# Learned estimates of DFT results for known or invented materials

| formula | space group | case | method | remark | result |
|---|---|---|---|---|---|
| C2/c GdNbO4(010) on F-43m AlAs(100) | - | - | ML-r2SCAN+rVV10 with HSE06 band edges | 4f levels left out | band offset VBM(GdNbO4) − VBM(AlAs) -3.99 eV |
| hexagonal Nb5Ge3 | - | neutral niobium vacancy, Nb-rich conditions | ML-DFT (r2SCAN) | - | E_form 1.39 eV |
| NaTaO3(001) with a Cd(0001) overlayer | - | - | ML-r2SCAN+rVV10 with HSE06 band edges | - | Schottky barrier Φ_n 0.11 eV |
| Rh2CuSi | Fm-3m | - | ML-DFT-PBEsol | - | bulk resistivity at room temperature 4.27 micro-ohm cm |